Estimated by a model fitted to DFT

| compound | method | remark | result |
|---|---|---|---|
| cubic Mo₃Ga (111) on a hexagonal Cd (0001) substrate | surrogate r2SCAN+rVV10 | - | work of interfacial separation 2.49 J/m² |
| bcc Mo (110) on a L21 Co₂FeAl (111) substrate | surrogate r2SCAN+rVV10 | - | work of interfacial separation 5.04 J/m² |
| hexagonal Cr₂AlC (0001) on a hexagonal MnTe (0001) substrate | surrogate r2SCAN+rVV10 | this method failed a lab check: work of separation | work of interfacial separation 2.09 J/m² |
| P63/mmc BN(0001) on Pmna PdP2O6(010) | surrogate r2SCAN+rVV10 | - | work of interfacial separation 0.31 J/m² |
| cubic Pd₁₃Te₃ (111) on a hexagonal Ta₅N₆ (0001) substrate | surrogate r2SCAN+rVV10 | - | work of interfacial separation 3.31 J/m² |
| Pm-3m LaMg(110) on P-3m1 PtTe2(0001) | surrogate r2SCAN+rVV10 | - | work of interfacial separation 1.59 J/m² |
| P212121 BaSiO3(001) on P-31m PbSb2O6(11-20) | surrogate r2SCAN+rVV10 | - | work of interfacial separation 1.11 J/m² |
| orthorhombic Pd₃B (001) on an orthorhombic GdAlO₃ (001) substrate | surrogate r2SCAN+rVV10 | this method failed a lab check: work of separation | work of interfacial separation 2.1 J/m² |
| cubic Si (110) on a trigonal Pr₂O₂Se (011̄1) substrate | surrogate r2SCAN+rVV10 | - | work of interfacial separation 1.42 J/m² |
| tetragonal Nb₅Si₃ (110) on a tetragonal Hf₃Ge₂ (100) substrate | surrogate r2SCAN+rVV10 | - | work of interfacial separation 4.07 J/m² |
| Im-3m Mo(111) on P63/mmc Ti2AlC(0001) | surrogate r2SCAN+rVV10 | - | work of interfacial separation 4.15 J/m² |
| hexagonal WC (101̄0) on a monoclinic As₂Te₃ (100) substrate | surrogate r2SCAN+rVV10 | this method failed a lab check: work of separation | work of interfacial separation 0.66 J/m² |
| rhombohedral Ti₂O₃ (011̄2) on a ZrSi2-type HfGe₂ (001) substrate | surrogate r2SCAN+rVV10 | - | work of interfacial separation 1.57 J/m² |
| orthorhombic MoP₂ (111) on an orthorhombic InS (100) substrate | surrogate r2SCAN+rVV10 | this method failed a lab check: work of separation | work of interfacial separation 0.56 J/m² |
| trigonal CaMg₂Bi₂ (0001) on a cubic GaAs (100) substrate | surrogate r2SCAN+rVV10 | - | work of interfacial separation 0.97 J/m² |
| I41/amd Sn(110) on Pnma GeSe(100) | surrogate r2SCAN+rVV10 | this method failed a lab check: work of separation | work of interfacial separation 0.47 J/m² |
| bcc Nb (110) on a zinc-blende ZnTe (110) substrate | surrogate r2SCAN+rVV10 | this method failed a lab check: work of separation | work of interfacial separation 1.93 J/m² |
| β-ZrMo₂O₈ (201̄) on a cubic Mg₂Ge (111) substrate | surrogate r2SCAN+rVV10 | - | work of interfacial separation 1.14 J/m² |
| Sn-terminated Zr₂SnC (0001)–Ce (001) interface | surrogate r2SCAN+rVV10 | this method has passed no lab check, and failed one on pairs that react | work of separation (WoS) 2.92 J/m² |
| cubic ScSe (100) on a tetragonal ZnGa₂Se₄ (100) substrate | surrogate r2SCAN+rVV10 | this method failed a lab check: work of separation | work of interfacial separation 0.76 J/m² |
| rhombohedral NaScO₂ (101̄4) on a cubic ScPtSb (100) substrate | surrogate r2SCAN+rVV10 | - | work of interfacial separation 0.67 J/m² |
| P63/mmc Er(10-11) on R-3m KTbS2(0001) | surrogate r2SCAN+rVV10 | this method failed a lab check: work of separation | work of interfacial separation 0.29 J/m² |
| monoclinic Pd₇Se₂ (001) on a monoclinic ZrTe₃ (001) substrate | surrogate r2SCAN+rVV10 | - | work of interfacial separation 1.28 J/m² |
| fcc Cu (111) on a monoclinic In₆S₇ (001) substrate | surrogate r2SCAN+rVV10 | this method failed a lab check: work of separation | work of interfacial separation 1.36 J/m² |
| R-3m Al4C3(0001) on R-3m Sb2Te2Se(0001) | surrogate r2SCAN+rVV10 | - | work of interfacial separation 0.37 J/m² |
| C2/c Bi2Ti4O11(20-1) on P-3m1 Sm2O2S(0001) | surrogate r2SCAN+rVV10 | - | work of interfacial separation 0.92 J/m² |
| trigonal Ta₂C (0001) on a SnSe (100) [Pnma] substrate | surrogate r2SCAN+rVV10 | this method failed a lab check: work of separation | work of interfacial separation 2.38 J/m² |
| cubic CdS (110) on a cubic CuI (100) substrate | surrogate r2SCAN+rVV10 | - | work of interfacial separation 0.39 J/m² |
| orthorhombic FeAl₃Si₂ (100) on a rhombohedral MgCN₂ (011̄2) substrate | surrogate r2SCAN+rVV10 | this method failed a lab check: work of separation | work of interfacial separation 0.64 J/m² |
| Nb₂O₅ (110)–Ca (001) interface | surrogate r2SCAN+rVV10 | this method failed a lab check: a work of adhesion's change between two substrates | work of separation (WoS) 2.31 J/m² |
| hexagonal C (0001) on a tetragonal WB (001) substrate | surrogate r2SCAN+rVV10 | - | work of interfacial separation 0.45 J/m² |
| orthorhombic ScGe (010) on a cubic InP (111)B substrate | surrogate r2SCAN+rVV10 | this method failed a lab check: work of separation | work of interfacial separation 1.73 J/m² |